Estimated by a model fitted to DFT

{"formula": "P4/nmm Ta2Se (001) covered by Pnma Ni2Ge (001)", "xc": "surrogate r2SCAN+rVV10", "work of separation [J/m²]": 1.33}
{"formula": "Pm-3m ScPd3 (100) covered by Fd-3m Ti2C (100)", "xc": "surrogate r2SCAN+rVV10", "work of separation [J/m²]": 3.31}